# ML estimates (not simulated directly)

According to ML-r²SCAN, Ba3Ca3AsP2Cl3 (C2/c, No. 15) has a Tr(κL)/3 of the isotopically pure material at 300 K (BTE, r2SCAN functional) of 1.34 W/mK.
According to ML-r²SCAN, ordered Cd0.2Zn0.8Te (I-4, No. 82) (temperature: 300) has a Tr(κL)/3 of the isotopically pure material at 300 K (BTE, r2SCAN functional) of 8.4 W/mK.
At the ML-r²SCAN level, CsIn(TeO3)BrI (P2_1/c, No. 14) shows a Tr(κL)/3 of the isotopically pure material at 300 K (BTE, r2SCAN functional) of 0.45 W/mK.
At the ML-r²SCAN level, ordered AlSb0.125P0.875 (F-43m, No. 216) shows a Tr(κL)/3 of the isotopically pure material at 300 K (BTE, r2SCAN functional) of 47 W/mK.
According to ML-r²SCAN, YZnAsSe (R-3m, No. 166) has a Tr(κL)/3 of the isotopically pure material at 300 K (BTE, r2SCAN functional) of 4.1 W/mK.
According to ML-r²SCAN, Cd2Sn2AsP3 (C2) (at 300 K) has a lattice thermal conductivity without isotope scattering of 13.1 W/mK.
At the ML-r²SCAN level, Sm2Pd2O7 (Fd-3m, No. 227) (temperature: 300) shows a Tr(κL)/3 of the isotopically pure material at 300 K (BTE, r2SCAN functional) of 11.9 W/mK.
According to ML-r²SCAN, CaVO4 (P-1, No. 2) (absolute temperature 300 K) has a lattice thermal conductivity without isotope scattering of 3.21 W/mK.
At the ML-r²SCAN level, Cu2ZnHfTe3Bi (Cm, No. 8) (absolute temperature 300 K) shows a lattice thermal conductivity without isotope scattering of 2.26 W/mK.
At the ML-r2SCAN+rVV10 level, Dy5S4F7 (I4/mmm) (at 300 K) shows a lattice thermal conductivity without isotope scattering of 3.7 W/mK.
At the ML-r2SCAN+rVV10 level, Mg2In2S5 (P-3m1) (at 300 K) shows a lattice thermal conductivity without isotope scattering of 6.1 W/mK.
According to ML-r²SCAN, Cd2Ta2O7 (Fd-3m) (at 300 K) has a lattice thermal conductivity without isotope scattering of 1.95 W/mK.
At the ML-r²SCAN level, Rb2Cu2US4 (C2/m, No. 12) shows a Tr(κL)/3 of the isotopically pure material at 300 K (BTE, r2SCAN functional) of 1.69 W/mK.
At the ML-r²SCAN level, AgCd2InS4 (Pmn21) shows a Tr(κL)/3 of the isotopically pure material at 300 K (BTE, r2SCAN functional) of 2.01 W/mK.
At the ML-r²SCAN level, Tl2Mo3O7 (P-1, No. 2) (absolute temperature 300 K) shows a lattice thermal conductivity without isotope scattering of 2.32 W/mK.
At the ML-r²SCAN level, ZnSb2 (Pna2_1, No. 33) (absolute temperature 300 K) shows a lattice thermal conductivity without isotope scattering of 7.0 W/mK.